formula & symmetry & functional & result \\
\hline
TiTe$_2$Pt & Ama2, #40 & ML-r²SCAN & figure of merit ρλ along the optimal transport axis 41.7 ×10⁻¹⁶ Ω m² \\
FrK$_2$In$_9$ & I$\bar{4}$m2, #119 & ML-r2SCAN + SOC & magnitude of the conduction-band spin splitting 7.1 meV \\